Ti3Cu4Si2 (P-62m) | ML-r2SCAN | imaginary part of the dielectric function at 633 nm: 24
Ni2Cu3Si (P63/mmc) | ML-r2SCAN | imaginary part of the dielectric function at 633 nm: 16
Ni3Zn4Mg2 (C2/m, No. 12) | ML-r2SCAN | imaginary part of the dielectric function at 633 nm: 17
Pt10Fe10Ga15La3 (Cm, No. 8) | ML-r2SCAN | imaginary part of the dielectric function at 633 nm: 21
CuW7 (Im-3m) | ML-r2SCAN | imaginary part of the dielectric function at 633 nm: 28
ordered Ca0.5Sr0.5Pd5 (Pmmm, No. 47) | ML-r2SCAN | imaginary part of the dielectric function at 633 nm: 18
Ga4Ir2YEr (Amm2, No. 38) | ML-r2SCAN | imaginary part of the dielectric function at 633 nm: 17
Y2Ca4N (I4/mmm, No. 139) | ML-r2SCAN | imaginary part of the dielectric function at 633 nm: 8
CrPtTe4 (P2/m, No. 10) | ML-r2SCAN | imaginary part of the dielectric function at 633 nm: 19
ThSbTe (P4/nmm) | ML-r2SCAN+rVV10 | imaginary part of the dielectric function at 633 nm: 5
TaCoCuRu3 (P-1) | ML-r2SCAN | imaginary part of the dielectric function at 633 nm: 36
CaAgGe (C222) | ML-r2SCAN | imaginary part of the dielectric function at 633 nm: 18
Ni2Ga3Fe3 (Immm, No. 71) | ML-r2SCAN | imaginary part of the dielectric function at 633 nm: 19
AgAuY (Pnma, No. 62) | ML-r2SCAN | imaginary part of the dielectric function at 633 nm: 15
SnLaSi (C2/m, No. 12) | ML-r2SCAN | imaginary part of the dielectric function at 633 nm: 19
Pt8Cu3Mg6Pr6Sr4 (Cmce, No. 64) | ML-r2SCAN | imaginary part of the dielectric function at 633 nm: 14
Sr7La2 (R-3m, No. 166) | ML-r2SCAN | imaginary part of the dielectric function at 633 nm: 10
NiPdSi (P-62m) | ML-r2SCAN | imaginary part of the dielectric function at 633 nm: 21
Pt3Sb (Pm-3m) | ML-r2SCAN | imaginary part of the dielectric function at 633 nm: 32
La4GaTe2Au (R-3m, No. 166) | ML-r2SCAN+rVV10 | imaginary part of the dielectric function at 633 nm: 8
Au28Cu3GaAl14Ca11 (P4mm, No. 99) | ML-r2SCAN | imaginary part of the dielectric function at 633 nm: 12
Mg3Ni7As4 (C2/m) | ML-r2SCAN | imaginary part of the dielectric function at 633 nm: 16
Ir3Os2Mg (P4/mmm, No. 123) | ML-r2SCAN | imaginary part of the dielectric function at 633 nm: 36
Ga2Hg3La2 (C2/m, No. 12) | ML-r2SCAN | imaginary part of the dielectric function at 633 nm: 24
AlTi3Ge2B2 (Cm, No. 8) | ML-r2SCAN | imaginary part of the dielectric function at 633 nm: 20
SnCoCe (P-62m, No. 189) | ML-r2SCAN | imaginary part of the dielectric function at 633 nm: 25
ordered Sr1.5Ca0.5Mg (P4/mmm, No. 123) | ML-r2SCAN | imaginary part of the dielectric function at 633 nm: 7
Bi2InCa (Fm-3m, No. 225) | ML-r2SCAN | imaginary part of the dielectric function at 633 nm: 17
TiPtRhGa (F-43m) | ML-r2SCAN | imaginary part of the dielectric function at 633 nm: 14
InAlSc2C (P4/mmm, No. 123) | ML-r2SCAN | imaginary part of the dielectric function at 633 nm: 21
Rh2Ir3Fe14Cr (P-3m1, No. 164) | ML-r2SCAN | imaginary part of the dielectric function at 633 nm: 26
Al4ZnAg3 (Immm, No. 71) | ML-r2SCAN | imaginary part of the dielectric function at 633 nm: 26